trigonal Nd2O2Se (0001) on hexagonal Si3N4 (10-10) / ML-r2SCAN+rVV10 with HSE06 band edges (remark: 4f levels left out) / barrier height for holes going from Nd2O2Se to Si3N4 0.41 eV
orthorhombic K2GeTeO6 in Pna21 / ML-hybrid DFT (HSE06) / estimated Eg 4.36 eV
monoclinic MoO2 (100) on an orthorhombic Bi2TeO6 (110) substrate / ML-r2SCAN+rVV10 with HSE06 band edges (remark: this method failed a lab check) / n-type barrier height 0.06 eV
cubic Li5Sc2Al3N20 in P213 / ML-r2SCAN+rVV10 / E_f -0.55 eV atom⁻¹
hexagonal Cu6AgIn in P-6m2 / ML-DFT (r2SCAN) / estimated Eg 0.00 eV
triclinic LaFeGe2 in P-1, V_{Fe}^0 defect, under iron-rich conditions / ML-DFT (r2SCAN) / E_f 0.15 eV
hexagonal ScAl3C3 (10-12) grown on monoclinic HfS3 (001) / ML-r2SCAN+rVV10 (remark: this method failed a lab check) / work per unit area to separate the interface into two free surfaces 1.26 J/m2
tetragonal Na3ZnH5(100) surface in I4/mcm, from the bulk band edges / ML-DFT (r2SCAN) / E_vac − E_VBM 4.34 eV